a-Sn₃₁.₄Al₂.₄O₆₆.₃ by ML-r²SCAN with HSE06's shift (remark: a learned potential made the glass; this method failed a lab check) → estimated Tauc gap 2.2 eV
a-Al–Si–O–N (22.4 at.% Al, 21.5 at.% Si, 15.1 at.% O and 41 at.% N) by ML-r²SCAN with HSE06's shift (remark: a learned potential made the glass; this method failed a lab check) → estimated Tauc gap 4.6 eV
a-Si₁₇.₉Sc₁₅.₃Al₃.₃O₆₃.₆ by ML-r²SCAN with HSE06's shift (remark: a learned potential made the glass; this method failed a lab check) → estimated Tauc gap 6.0 eV
amorphous Bi35Ge34La20Sc11 oxide by ML-r²SCAN with HSE06's shift (remark: a learned potential made the glass; this method failed a lab check) → estimated Tauc gap 3.9 eV
a-Si–Al–B–O–N (16.4 at.% Si, 12.9 at.% Al, 8.8 at.% B, 55.1 at.% O and 6.8 at.% N) by ML-r²SCAN with HSE06's shift (remark: a learned potential made the glass; this method failed a lab check) → estimated Tauc gap 6.1 eV
a-La₁₃.₆Nb₁₂.₉Al₈.₄O₆₅.₂ by ML-r²SCAN with HSE06's shift (remark: a learned potential made the glass; this method failed a lab check) → estimated Tauc gap 4.7 eV
a-Zr₁₄.₅La₁₁.₉Al₁₀.₈O₆₂.₉ by ML-r²SCAN with HSE06's shift (remark: a learned potential made the glass; this method failed a lab check) → estimated Tauc gap 5.4 eV
a-PTeSe (atomic ratio P:Te:Se = 8:82:10) by ML-r²SCAN with HSE06's shift (remark: a learned potential made the glass; this method failed a lab check) → estimated Tauc gap 0.5 eV
a-Si–B–O–N (25.5 at.% Si, 11.4 at.% B, 53 at.% O and 10.1 at.% N) by ML-r²SCAN with HSE06's shift (remark: a learned potential made the glass; this method failed a lab check) → estimated Tauc gap 6.0 eV
amorphous Ge53Te47 by ML-r²SCAN with HSE06's shift (remark: a learned potential made the glass; this method failed a lab check) → estimated Tauc gap 0.3 eV
a-Ge₁₀.₂W₉.₆Zn₇.₇Ta₄.₅O₆₈.₁ by ML-r²SCAN with HSE06's shift (remark: a learned potential made the glass; this method failed a lab check) → estimated Tauc gap 4.4 eV
amorphous Hf56La31Ti13 oxide by ML-r²SCAN with HSE06's shift (remark: a learned potential made the glass; this method failed a lab check) → estimated Tauc gap 4.6 eV
amorphous Sb35Ge21Te19Se25 by ML-r²SCAN with HSE06's shift (remark: a learned potential made the glass; this method failed a lab check) → estimated Tauc gap 0.5 eV
a-GePTeSe (atomic ratio Ge:P:Te:Se = 37:16:22:25) by ML-r²SCAN with HSE06's shift (remark: a learned potential made the glass; this method failed a lab check) → estimated Tauc gap 0.7 eV
a-La₁₆.₂Si₁₄.₅P₄.₆O₆₄.₇ by ML-r²SCAN with HSE06's shift (remark: a learned potential made the glass; this method failed a lab check) → estimated Tauc gap 6.4 eV
a-GaSiS (atomic ratio Ga:Si:S = 25:17:58) by ML-r²SCAN with HSE06's shift (remark: a learned potential made the glass; this method failed a lab check) → estimated Tauc gap 2.3 eV
a-Hf₂₉.₄Mg₄.₆La₁.₁O₆₅ by ML-r²SCAN with HSE06's shift (remark: a learned potential made the glass; this method failed a lab check) → estimated Tauc gap 5.5 eV
a-Bi₁₆.₂B₁₃.₉P₄.₅Ge₃O₆₂.₄ by ML-r²SCAN with HSE06's shift (remark: a learned potential made the glass; this method failed a lab check) → estimated Tauc gap 4.2 eV
a-MgGaSe (atomic ratio Mg:Ga:Se = 22:7:71) by ML-r²SCAN with HSE06's shift (remark: a learned potential made the glass; this method failed a lab check) → estimated Tauc gap 1.8 eV
a-Al–Si–La–Hf–O–N (26.7 at.% Al, 8.2 at.% Si, 5.6 at.% La, 2.6 at.% Hf, 30.7 at.% O and 26.2 at.% N) by ML-r²SCAN with HSE06's shift (remark: a learned potential made the glass; this method failed a lab check) → estimated Tauc gap 4.5 eV
a-GeSiS (atomic ratio Ge:Si:S = 35:23:42) by ML-r²SCAN with HSE06's shift (remark: a learned potential made the glass; this method failed a lab check) → estimated Tauc gap 1.1 eV
a-Al₂₄.₁Ba₈.₉Sr₅.₉Hf₃.₄O₅₇.₇ by ML-r²SCAN with HSE06's shift (remark: a learned potential made the glass; this method failed a lab check) → estimated Tauc gap 5.4 eV
a-W₁₃Ti₁₀.₄P₄.₈O₇₁.₈ by ML-r²SCAN with HSE06's shift (remark: a learned potential made the glass; this method failed a lab check) → estimated Tauc gap 4.1 eV
a-Si₂₃.₆B₇.₉P₂.₇O₆₅.₈ by ML-r²SCAN with HSE06's shift (remark: a learned potential made the glass; this method failed a lab check) → estimated Tauc gap 8.1 eV
a-InGeSe (atomic ratio In:Ge:Se = 6:9:85) by ML-r²SCAN with HSE06's shift (remark: a learned potential made the glass; this method failed a lab check) → estimated Tauc gap 1.5 eV
a-GeSiTeS (atomic ratio Ge:Si:Te:S = 10:29:3:58) by ML-r²SCAN with HSE06's shift (remark: a learned potential made the glass; this method failed a lab check) → estimated Tauc gap 2.4 eV
amorphous Li45Si41Ti14 oxide by ML-r²SCAN with HSE06's shift (remark: a learned potential made the glass; this method failed a lab check) → estimated Tauc gap 4.7 eV
a-Mg₃₃.₅Ta₉.₄O₅₇.₁ by ML-r²SCAN with HSE06's shift (remark: a learned potential made the glass; this method failed a lab check) → estimated Tauc gap 5.0 eV
amorphous Sb24Se45Te31 by ML-r²SCAN with HSE06's shift (remark: a learned potential made the glass; this method failed a lab check) → estimated Tauc gap 0.8 eV
a-Al–Ba–La–O–N (29.6 at.% Al, 12.5 at.% Ba, 8 at.% La, 12 at.% O and 37.9 at.% N) by ML-r²SCAN with HSE06's shift (remark: a learned potential made the glass; this method failed a lab check) → estimated Tauc gap 3.0 eV
amorphous Al55Nb23Hf22 oxynitride with 39% N by ML-r²SCAN with HSE06's shift (remark: a learned potential made the glass; this method failed a lab check) → estimated Tauc gap 3.4 eV
amorphous Sb6Se70S24 by ML-r²SCAN with HSE06's shift (remark: a learned potential made the glass; this method failed a lab check) → estimated Tauc gap 1.5 eV